Values estimated by a neural network for real and hypothetical materials:

ML-r²SCAN+D3 gives non-crystalline SiAsSe (atomic ratio Si:As:Se = 7:6:87) (remark: a learned potential made the glass) a formation energy of -0.03 eV/atom. ML-r²SCAN+D3 predicts that non-crystalline GaSiS (atomic ratio Ga:Si:S = 24:20:56) (remark: a learned potential made the glass) has a formation energy of -0.54 eV/atom. ML-r²SCAN+D3 gives non-crystalline GeSi (atomic ratio Ge:Si = 44:56) (remark: a learned potential made the glass) a formation energy of -0.38 eV/atom. ML-r2SCAN meta-GGA gives non-crystalline Si–Sr–O–N (25.1 at.% Si, 17.5 at.% Sr, 36.7 at.% O and 20.7 at.% N) (remark: a learned potential made the glass) a formation energy of -2.41 eV/atom. ML-r2SCAN meta-GGA gives amorphous Sr62Si30Al8 oxide (remark: a learned potential made the glass) a formation energy of -3.18 eV/atom. ML-r²SCAN+D3 predicts that non-crystalline AsTeSe (atomic ratio As:Te:Se = 26:52:22) (remark: a learned potential made the glass) has a formation energy of 0.08 eV/atom. ML-r2SCAN meta-GGA predicts that non-crystalline Si–Ti–O (29.7 at.% Si, 3.7 at.% Ti and 66.7 at.% O) (remark: a learned potential made the glass) has a formation energy of -2.94 eV/atom. ML-r²SCAN+D3 predicts that amorphous Ge16Se84 (remark: a learned potential made the glass) has a formation energy of -0.05 eV/atom.